Properties predicted by machine learning for known or invented materials (not calculations).

| compound | space group | functional | bulk modulus −V(∂P/∂V) [GPa] |
|---|---|---|---|
| monoclinic Nb2Cr4C3 | No. 11 | ML-DFT-r2SCAN | 194 |
| tetragonal MnGaAl2 | No. 136 | ML-DFT-r2SCAN | 88 |
| tetragonal CaLaNi | No. 123 | ML-DFT-r2SCAN | 34 |
| La2Bi2Ti3O12 | Aea2 | ML-DFT-r2SCAN | 115 |
| W2Na3Ga5Co5 | P-6m2 | ML-DFT-r2SCAN | 62 |
| monoclinic La4Bi6O15 | No. 15 | ML-DFT-r2SCAN | 60 |
| orthorhombic KTbO2 | No. 62 | ML-DFT-r2SCAN | 82 |
| LaIr2Si2C | I4/mmm | ML-DFT-r2SCAN | 197 |
| trigonal Bi4La2O9 | No. 165 | ML-DFT-r2SCAN | 96 |
| CaRu2Zn3 | P6/mmm | ML-DFT-r2SCAN | 117 |
| orthorhombic Nd3Si2O8Cl | No. 62 | ML-DFT-r2SCAN | 115 |
| tetragonal MgPd3Al2 | No. 123 | ML-DFT-r2SCAN | 138 |